Formula, Space group, Case, Theory, Remark, Result
AuCu5IrMn3S, "P1, No. 1", -, ML-DFT-r2SCAN, -, shear modulus 40.3 GPa
Al, P63/mmc, dilute Ge solute, ML-DFT-r2SCAN, -, enthalpy of solution from the pure element 0.69 eV
"PbTiO3/CaSn0.5Ge0.5O3 interface, pseudomorphic on SrSn0.5Ti0.5O3(001)", -, -, an ML model of a dielectric-dependent hybrid with spin–orbit coupling, this method failed a lab check, CBM of the second layer relative to the first layer 0.28 eV
InLaS2, "R3m, No. 160", -, ML-r2SCAN and r2SCAN+rVV10, -, total (electronic + ionic) dielectric constant 31.1
3C-SiC(110) contacted by Ta, -, -, ML-r2SCAN with HSE06 band edges, this method failed a lab check, Schottky barrier height for electrons 0.33 eV
melt-quenched amorphous B0.43La0.24Zr0.17Al0.16O1.585, -, -, ML-r2SCAN with HSE06's shift, a learned potential made the glass; this method failed a lab check, estimated Tauc band gap 5.82 eV
AsIrS2SbSe, "P-1, No. 2", "V_{Sb} defect, Δμ at the growth limit of lowest defect ΔHf", ML-r2SCAN with HSE06 band edges, further charges may be stable, energy of defect formation with the Fermi level at the gap centre 1.55 eV
Rb2CdP2O7, P21/c, -, ML-DFT-r2SCAN, -, ε∞ (r2SCAN) 2.53
"CaTe(100) grown on Ar(111), lattice match 2", -, -, ML-r2SCAN+rVV10 with HSE06 band edges, -, VBM of the film relative to the substrate 6.36 eV
Ni(Tc) alloy at 750 K, -, -, ML-DFT-r2SCAN, -, ΔG_seg (bulk → GB) -0.22 eV
NiYZn2, "Cmcm, No. 63", -, ML-DFT-r2SCAN, -, Drude plasma energy ħΩ_p 4.41 eV
Co2Si(100)/Mg3Sb2(10-11) interface, -, -, ML-r2SCAN+rVV10 with HSE06 band edges, this method failed a lab check, Schottky barrier height for electrons 0.15 eV